Approximate values from a learned model for materials that may not exist.

La2CuSb4 (space group P-4m2, no. 115) / ML-r2SCAN+rVV10 / reflectance at 633 nm 41 %
Sr4SiTeI2 (space group P2/m, no. 10) / ML-r2SCAN+rVV10 / reflectance at 633 nm 23 %
Zr2Pt3W2Au3 (space group P4mm) / ML-r2SCAN / reflectance at 633 nm 54 %
InTeS (space group Cmcm, no. 63) / ML-r2SCAN+rVV10 / reflectance at 633 nm 33 %
NiIrB (space group Cmce, no. 64) / ML-r2SCAN / reflectance at 633 nm 58 %
Ba2Rh3AlGe4 (space group P-4m2) / ML-r2SCAN / reflectance at 633 nm 54 %
ZrCoAl (space group P-62m) / ML-r2SCAN / reflectance at 633 nm 57 %
La2Ag6Ga (space group P-3m1, no. 164) / ML-r2SCAN / reflectance at 633 nm 67 %
Y2AuSi (space group Amm2, no. 38) / ML-r2SCAN / reflectance at 633 nm 50 %
MoPd5Au2 (space group I4/mmm, no. 139) / ML-r2SCAN / reflectance at 633 nm 68 %
Mg2Rh2P (space group P4/mbm) / ML-r2SCAN / reflectance at 633 nm 48 %
Y2CeSn3 (space group P4/mmm, no. 123) / ML-r2SCAN / reflectance at 633 nm 51 %
La2Au6Zr (space group P-3m1, no. 164) / ML-r2SCAN / reflectance at 633 nm 57 %
TaRu2Si2 (space group P4_2/mmc, no. 131) / ML-r2SCAN / reflectance at 633 nm 48 %
Sr2CuRuO6 (space group I4/m, no. 87) / ML-r2SCAN+U / reflectance at 633 nm 32 %
Na3Sr3Cd (space group Imm2, no. 44) / ML-r2SCAN / reflectance at 633 nm 79 %